Rough figures, taken from calculations and perturbed at random

| Compound | Space group | System | Method | Remark | Result |
|---|---|---|---|---|---|
| alpha-alumina | R$\bar{3}$c | vacancy–hafnium complex (Va$_{\mathrm{Al}}$–Hf$_{\mathrm{Al}}$) | approximate DFT-HSE06 | - | (+/2+) thermodynamic transition level above the valence band edge 0.66 eV |
| 4H-silicon carbide | - | vacancy–phosphorus complex (Va$_{\mathrm{Si}}$–P$_{\mathrm{C}}$) | approximate DFT-HSE06 | P_C–v_Si(-1) can rearrange into a lower defect; P_C–v_Si can rearrange into a lower defect | (2-/-) thermodynamic transition level above the valence band edge 1.99 eV |
| ordered Hf$_{0.5}$Zr$_{0.5}$O$_2$ | Pc | titanium–aluminum complex (Ti$_{\mathrm{Hf}}$–Al$_{\mathrm{Zr}}$), ordered alloy phase | approximate DFT-HSE06 | - | (3-/2-) thermodynamic transition level above the valence band edge 5.15 eV |
| monoclinic HfO2 | P21/c | Si on Hf's site next to interstitial Cu | approximate DFT-HSE06 | - | (0/+) thermodynamic transition level above the valence band edge 4.12 eV |